# Properties predicted by machine learning

crystal & functional & remark & n-type barrier height [eV] \\
\hline
BaGeO$_3$(001) covered by CuTe(001) & ML-r2SCAN+rVV10 with HSE06 band edges & this method failed a lab check & 3.28 \\
AgGaSe$_2$(101) covered by Mo$_3$Ga(100) & ML-r2SCAN+rVV10 with HSE06 band edges & this method failed a lab check & 0.40 \\
Fm-3m Ag(110) on Fm-3m CaS(100) & ML-r2SCAN+rVV10 with HSE06 band edges & this method failed a lab check & 0.97 \\
TiNiSn(110) covered by Pd$_2$Si(11$\bar{2}$1) & ML-r2SCAN+rVV10 with HSE06 band edges & this method failed a lab check & 0.04 \\